Machine-learning estimates, not calculations

crystal; theory; work of separation [J m-2]
Fm-3m PaAs(100) on Pm-3n V3Sn(100); ML-predicted r²SCAN+rVV10; 2.39
Ir3Si4 (100) (Pnma)/YRh2 (100) (Fd-3m); ML-predicted r²SCAN+rVV10; 4.14